ML-r2SCAN+rVV10 gives the rock-salt HoS(100)/trigonal CaMg2As2(10-11) interface (remark: this method failed a lab check) a work of separation of 0.71 J/m².
ML-r2SCAN with HSE06 band edges gives Ta2Ni on Si(001), with segregated Te (remark: this method failed a lab check) an electron barrier of 0.37 eV.
ML-r2SCAN+rVV10 with HSE06 band edges gives P4/ncc Sr3SiO5(110) on Pnma Cd2GeAs4(001) a valence offset (film less substrate) of -1.57 eV.
an ML model of a dielectric-dependent hybrid + SOC predicts that the SrHfO3/NaSbO3 heterojunction on a (001) SrTiO3 substrate (remark: this method failed a lab check) has a hole barrier from the first layer into the second of 0.44 eV.
an ML model of the study of adsorption in HSE06 (starting from r2SCAN+rVV10's structures) gives the (110) surface of Ru3Al (space group Fm-3m) an adsorption energy of CO by HSE06 of -2.23 eV.
ML-r2SCAN+rVV10 predicts that AgZn2InTe4 (space group I-42m) has a mean lattice thermal conductivity with one isotope of each element at 300 K by the Boltzmann equation in r2SCAN of 3.7 W/(m K).
ML-r2SCAN meta-GGA gives amorphous Fe-Co-B-Si (16 at.% Co, 15 at.% B and 14 at.% Si, balance Fe) (remark: a learned potential made the glass; the modulus is about 15% above a fully relaxed glass's) a Young's modulus of 174 GPa.
ML-r2SCAN+rVV10 with HSE06 band edges predicts that Fm-3m KF(100) on R-3m YOF(0001) has a valence offset (film less substrate) of -1.57 eV.